Estimates, from a fitted model

For each compound: ML-estimated Poisson's ratio; ML-estimated polycrystalline bulk modulus [GPa]; ML-estimated thermal conductivity k [W/mK]
La₁.₅Gd₀.₅HoNbO₇ 0.27, 129, 0.9
TiZr₄SAg₄ 0.32, 118, 6.3
Sn0.98Ga0.02Te 0.26, 37.3, 3.1
Cr4MnPB2 0.20, 204, 16
Gd0.03Hf0.97C0.967 0.17, 244, 29
Ti3Si0.7Ge0.3C2 0.20, 176, 34
Sc3TaSn2C2 0.24, 120, 26
Ti₃Ga₂ 0.25, 124, 4.7
AuFe₂ 0.34, 144, 36
Ti₃Al₁.₀₇Fe₀.₀₃C₁.₈ 0.19, 160, 30
Tb₂MgSi₂ (space group P4/mbm, tetragonal) 0.19, 80, 14
Y(ScO2)3 0.29, 177, 6.9
Ba₀.₄₂Ni₄Sb₃.₄Sn₈.₆ 0.29, 84, 24
Au0.94Pd0.06 0.42, 175, 200
DyGa₂Co 0.28, 101, 12
W2N 0.32, 382, 28
Na2W4O9 0.29, 155, 7.5
Tl₄SN₂O₂ 0.34, 30.4, 1.1
RuB12 0.18, 238, 41
Ta₄CN₄F (space group Fm3̄m, cubic) 0.28, 268, 15
La3HgO (space group Pm-3m) 0.30, 70, 20
BaMoS₄ 0.33, 30.2, 1.8
TiCuO₃ 0.30, 90, 4.1
BaTi(PO4)2 0.24, 59, 2.7
Ag₂Se₀.₉₃S₀.₀₇ 0.41, 63, 0.27
SiC1.017B0.0145P0.0004 0.16, 213, 190
GeC (germanium carbide) 0.16, 198, 536
Er1.88Tm0.12S3 0.30, 80, 1.8
PdSe0.9S0.1Te 0.35, 66, 11
O₁₂Tb₂W₃ 0.29, 76, 2.3
TiVW 0.34, 191, 25
Mg₃Sb₁.₄₆₂₇Ce₀.₀₂₉₈Bi₀.₄₉₇₅Te₀.₀₁ 0.34, 42.1, 1.2